Neural-network predictions for possibly hypothetical materials (not simulated directly).

ML-r2SCAN run on Sr2PdGe3Zn4 [P-4m2, tetragonal] finished: σ_abs/V for a small spherical nanoparticle in water at λ = 400–700 nm = 14 μm²/μm³
ML-r2SCAN run on Re20Zr2Mg3Hf3Li2 [Cm, monoclinic] finished: σ_abs/V for a small spherical nanoparticle in water at λ = 400–700 nm = 10 μm²/μm³
ML-r2SCAN run on Yb5Zr5Si3Ni4 [P2/c, monoclinic] finished: σ_abs/V for a small spherical nanoparticle in water at λ = 400–700 nm = 16 μm²/μm³
ML-r2SCAN run on Ni9Zn16Sc12 [Immm, orthorhombic] finished: σ_abs/V for a small spherical nanoparticle in water at λ = 400–700 nm = 18 μm²/μm³
ML-r2SCAN run on ZnSc15MgSr2 [R-3m, rhombohedral] finished: σ_abs/V for a small spherical nanoparticle in water at λ = 400–700 nm = 24 μm²/μm³
ML-r2SCAN run on Mo4LaGe2 [P42/mnm, tetragonal] finished: σ_abs/V for a small spherical nanoparticle in water at λ = 400–700 nm = 10 μm²/μm³
ML-r2SCAN run on Fe3InSn2 [P4mm] finished: σ_abs/V for a small spherical nanoparticle in water at λ = 400–700 nm = 14 μm²/μm³
ML-r2SCAN run on Al5Ga3 [P4/mmm, tetragonal] finished: σ_abs/V for a small spherical nanoparticle in water at λ = 400–700 nm = 2.2 μm²/μm³